| Formula | Space group | Functional | Estimated band gap [eV] |
|---|---|---|---|
| Ca₇Ag₁₆GeSb₁₆ | C2/m, #12 | ML-HSEsol | 0.00 |
| Cu2InGa2 | P63/mmc | ML-r2SCAN | 0.00 |